Neural-network predictions.

2L-ThTe3 by ML-r2SCAN+rVV10 (remark: this method failed a lab check) => interfacial work of separation 0.29 J m⁻²
AlN/In0.1875Al0.375Ga0.4375N heterojunction on a (0001) AlN substrate by ML-HSE06+SOC (remark: this method failed a lab check) => barrier height for electrons going from AlN to In0.1875Al0.375Ga0.4375N -1.6 eV
Au3ZrPt2 [Pmc2_1, orthorhombic] by ML-r2SCAN => modulus of rigidity 42 GPa
In0.6875Al0.3125P/Cd0.6875Mg0.3125S0.75Te0.25 on In0.8125Ga0.1875P(001) by ML-HSE06+SOC (remark: this method failed a lab check) => barrier height for holes going from In0.6875Al0.3125P to Cd0.6875Mg0.3125S0.75Te0.25 0.2 eV